Surrogate-model predictions

{"compound": "hexagonal titanium(0001)/rhombohedral Y6WO12(10-11) interface", "method": "surrogate r2SCAN+rVV10", "remark": "this method failed a lab check: work of separation", "work of separation W_sep [J/m^2]": 3.46}
{"compound": "P63/mmc RhTe(10-10) on P4/nmm LaOBr(001)", "method": "surrogate r2SCAN+rVV10", "remark": "this method failed a lab check: work of separation", "work of separation W_sep [J/m^2]": 0.18}
{"compound": "hexagonal vanadium diboride (10-12)/orthorhombic titanium digermanide (010) interface", "method": "surrogate r2SCAN+rVV10", "work of separation W_sep [J/m^2]": 3.12}
{"compound": "Pb(001) on OsO2(101) (rutile structure)", "method": "surrogate r2SCAN+rVV10", "remark": "this method has passed no lab check, and failed one on pairs that react", "work of separation W_sep [J/m^2]": 1.05}
{"compound": "hexagonal NdGa2(0001)/cubic silicon(111) interface", "method": "surrogate r2SCAN+rVV10", "remark": "this method failed a lab check: work of separation", "work of separation W_sep [J/m^2]": 2.81}
{"compound": "cubic iridium(110)/tetragonal SmSF(001) interface", "method": "surrogate r2SCAN+rVV10", "remark": "this method failed a lab check: work of separation", "work of separation W_sep [J/m^2]": 2.08}
{"compound": "cubic barium sulfide (100)/tetragonal strontium orthotitanate (001) interface", "method": "surrogate r2SCAN+rVV10", "work of separation W_sep [J/m^2]": 0.47}
{"compound": "D03 triiron aluminide (100)/C49 zirconium disilicide (010) interface", "method": "surrogate r2SCAN+rVV10", "work of separation W_sep [J/m^2]": 4.49}
{"compound": "P63/mmc LiNbO2(0001) on Immm Na2PtO2(011)", "method": "surrogate r2SCAN+rVV10", "work of separation W_sep [J/m^2]": 1.84}
{"compound": "P-3m1 BaMg2P2(0001) on Fm-3m Cs2SnCl6(111)", "method": "surrogate r2SCAN+rVV10", "work of separation W_sep [J/m^2]": 0.52}
{"compound": "cubic SiC2N4(100)/cubic rubidium hexachloroplatinate (110) interface", "method": "surrogate r2SCAN+rVV10", "work of separation W_sep [J/m^2]": 0.35}
{"compound": "tetragonal Cs2HgO2(110)/rhombohedral SmSI(0001) interface", "method": "surrogate r2SCAN+rVV10", "work of separation W_sep [J/m^2]": 0.29}